Estimates for ideal, clean interfaces

Calculations on hexagonal Hf (0001) deposited on cubic CsCl (110) with ML-estimated r2SCAN+rVV10 (remark: this method failed a lab check: work of separation) yield a work of separation of 0.66 J/m². With ML-estimated r2SCAN+rVV10, we obtain for TiSi2 (010) (Fddd) deposited on tetragonal Hf3Si2 (100) a work of separation of 3.68 J/m². With ML-estimated r2SCAN+rVV10, we obtain for tetragonal Zr3Te (100) deposited on cubic InP (100) (remark: this method failed a lab check: work of separation) a work of separation of 3.15 J/m². With ML-estimated r2SCAN+rVV10, we obtain for ferroelectric orthorhombic HfO2 (100) deposited on cubic KCl (100) a work of separation of 0.45 J/m². Calculations on hexagonal BN (0001) deposited on orthorhombic Ca3SiO (110) with ML-estimated r2SCAN+rVV10 yield a work of separation of 0.4 J/m². Calculations on face-centered cubic Pb (100) deposited on half-Heusler NbFeSb (110) with ML-estimated r2SCAN+rVV10 (remark: this method failed a lab check: work of separation) yield a work of separation of 1.71 J/m². With ML-estimated r2SCAN+rVV10, we obtain for Fm-3m DyH2(111) on Immm Rb2PtS2(011) (remark: this method failed a lab check: work of separation) a work of separation of 0.51 J/m². Calculations on Ru (0001) deposited on Nb2C (0001) (anti-CdI2 structure) with ML-estimated r2SCAN+rVV10 (remark: this method has passed no lab check, and failed one on pairs that react) yield a work of separation of 5.84 J/m². With ML-estimated r2SCAN+rVV10, we obtain for Fm-3m Al(111) on I4/mmm Sr4P2O(001) (remark: this method failed a lab check: work of separation) a work of separation of 1.2 J/m². Calculations on cubic LaNi2 (111) deposited on full-Heusler Co2FeAl (111) with ML-estimated r2SCAN+rVV10 yield a work of separation of 2.89 J/m². With ML-estimated r2SCAN+rVV10, we obtain for Pt3Sn(111) on Mo2N(101) (anti-anatase structure) (remark: this method has passed no lab check, and failed one on pairs that react) a work of separation of 3.12 J/m². With ML-estimated r2SCAN+rVV10, we obtain for Pnma PdSi(011) on R-3m LiCoO2(10-14) (remark: this method failed a lab check: work of separation) a work of separation of 1.97 J/m².